Machine-learning estimates, not calculations

Q: What does estimated r2SCAN+rVV10 give for the cubic La (111)/cubic PbSe (100) interface (remark: this method failed a lab check: work of separation)?
A: The ideal work of separation (W<sub>sep</sub>) is 1.7 J/m².

Task: estimate the estimated r2SCAN+rVV10 result for a Ga (010)/MnP-structured NiSi (011) stack (remark: this method has passed no lab check, and failed one on pairs that react).
Answer: separation work 2.2 J/m²

Task: estimate the estimated r2SCAN+rVV10 result for cubic Rb2PtCl6(111) deposited on trigonal CaMg2Bi2(0001).
Answer: ideal work of separation (W<sub>sep</sub>) 0.6 J/m²

Q: What does estimated r2SCAN+rVV10 give for a Cu (111)/wurtzite-structured GaN (10−10) stack (remark: this method failed its lab check)?
A: The separation work is 2 J/m².